Surrogate-model predictions

[ML-estimated hybrid DFT (HSE06)] monoclinic HfO2, F(O)-C(Hf) pair (remark: shallow levels aren't counted): (3-/5-) CTL above the VBM = 5.27 eV